Machine-learning estimates, not calculations

## Co2Si (001)/CsAuCl3 (001) junction
ML-r2SCAN+rVV10 results
remark: this method failed a lab check: work of separation
work of interfacial separation: 0.43 J/m^2